AuSi3 in P4/nmm by ML-r²SCAN -> formation energy 0.1 eV per atom
Sr4AlNbO8 in Cmmm by ML-r²SCAN -> electron effective mass 1.2 electron masses
Ga0.375Al0.625P/AlP heterostructure, coherently strained to (110)-oriented In0.0625Al0.75Ga0.1875As by ML-HSE06 + SOC (remark: this method failed a lab check) -> hole barrier from the first layer into the second 0.2 eV
BiCuSnO2Se in P4/nmm by ML-r²SCAN -> electronic permittivity by r2SCAN 12
RbF(100) [Fm-3m] on a LuNbO4(010) [C2/c] substrate by ML-r2SCAN+rVV10 with HSE06 band edges -> valence offset (film less substrate) -1.3 eV
Ca4P2O(001) [I4/mmm] on a SrSnO3(100) [Pm-3m] substrate by ML-r2SCAN+rVV10 with HSE06 band edges -> valence offset (film less substrate) 3.0 eV
YAlO3/LaAlO3 heterostructure, coherently strained to (001)-oriented LSAT by an ML model of a dielectric-dependent hybrid + SOC (remark: this method failed a lab check) -> hole barrier from the first layer into the second -0.2 eV
(11-20)-oriented La6AlTe8 surface in R-3 by ML-r2SCAN+rVV10 -> work function 3.4 eV
LiTlThS3 in Pm, P-on-S substitution (P_{S}) by ML-HSE (remark: further charges may be stable) -> transition level above valence band (0/-1) 0.7 eV
Bi4As2Se3 in P-3m1, (10-10) surface, from the bulk band edges by ML-HSE -> ionization energy 5.0 eV
IrO2(100) [P42/mnm] on Li2CN2(101) [I4/mmm] by ML-r2SCAN+rVV10 with HSE06 band edges (remark: this method failed a lab check) -> electron barrier 3.3 eV
P6222 TaGe2(10-10) on R-3c LaAlO3(10-14) by ML-r2SCAN+rVV10 (remark: this method failed a lab check) -> work of separation 1.7 J/m²
Ba2PN3 in Cmce by ML-r²SCAN (remark: without LO-TO splitting) -> highest zone-center phonon 975 cm⁻¹
Li2AgF6 in P42/mnm by ML-HSE -> formation energy -1.8 eV per atom
Y5Sc5C12N10 in P-1 by ML-DD-RSH-CAM -> estimated band gap 1.1 eV
Sr3Ti2O7 in Cmc21 by ML-HSE -> estimated band gap 3.8 eV
amorphous Sn0.9Tb0.1O1.95 on GaN by ML-r2SCAN with hybrid band edges (remark: a learned potential made the glass; this method failed a lab check; 4f levels left out) -> electron barrier -1.0 eV
film of amorphous Sc0.8Si0.2O1.6 on SiGe by ML-r2SCAN with hybrid band edges (remark: a learned potential made the glass; this method failed a lab check) -> electron barrier 2.3 eV
Mn2Cu in P-1 by ML-r²SCAN -> bulk modulus 98 GPa
ZrGa in contact with InP(110) by ML-r²SCAN -> interface energy -0.3 J/m²
C9H10INO5S in P-1 by ML-HSE -> estimated band gap 3.9 eV
(112)-oriented Sr3Sc7Ga4 surface in C2/m by ML-r²SCAN -> work function 3.1 eV
CaZn4O5 in P3m1, (11-20) surface by ML-r²SCAN -> ionization energy 5.0 eV
amorphous In80Ba20 oxynitride with 50% N by ML-r²SCAN (remark: a learned potential made the glass) -> static dielectric constant 19